ML-r²SCAN shifted to the HSE06 gap with spin–orbit coupling predicts that trigonal BaCa$_2$Bi$_2$ in P$\bar{3}$m1, trigonal has an E$_{onset}$ (direct absorption, α = 1/μm) of 1.4 eV.
ML-DFT (r2SCAN) predicts that Nb3C in P21/m has a DOS at the Fermi level of 0.54 per eV per atom.
ML-DFT (r2SCAN) predicts that monoclinic Ca$_2$La$_5$Y$_4$Mg$_{10}$ in C2/c, monoclinic has a bulk modulus of elasticity of 34 GPa.
ML-DFT (r2SCAN) gives W2Ru9Au in P4/mmm a ratio of absorption cross-section to particle volume for a small sphere suspended in water at wavelengths of 400 to 700 nm of 6.8 μm²/μm³.
ML-DFT (r2SCAN) gives rhombohedral ScMg$_3$Cu$_8$ in R3m, rhombohedral a bulk modulus of elasticity of 107 GPa.
ML-r²SCAN+rVV10 gives monoclinic C$_{16}$H$_{16}$Np in P2$_1$/c, monoclinic an estimated minimum direct band gap of 1.4 eV.
ML-DFT (r2SCAN) gives Pd5Ge4 in R3m an interband contribution to ε$_2$ at 3 eV of 12.
ML-DFT (r2SCAN) gives triclinic CoTa$_3$N$_6$ in P1, triclinic an estimated minimum direct band gap of 0.6 eV.
ML-DFT (r2SCAN) gives tetragonal MnAs$_2$Pt in I4/mmm, tetragonal a product of resistivity and mean free path of 16 ×10⁻¹⁶ Ω m².
ML-DFT (r2SCAN) predicts that tetragonal MgCu$_5$Sc$_2$ in P4/mmm, tetragonal has a C33 of 132 GPa.
ML-DFT (r2SCAN) gives hexagonal Nb$_4$AlB$_2$As in P$\bar{6}$m2, hexagonal a width of the energy range where the principal components of Re ε differ in sign of 0.00 eV.
ML-DFT (r2SCAN) gives ZnCrO4 in I41/a a hole DOS effective mass of 7 m0.